Estimates for ideal, clean interfaces

1. niobium diboride (10-11) [P6/mmm]/NbRu(101) [P4/mmm]: surrogate r²SCAN+rVV10 W_sep 4.29 J/m2
2. silver gallium telluride (110) [I-42d]/SnF3(110) [Fm-3m]: surrogate r²SCAN+rVV10 W_sep 0.36 J/m2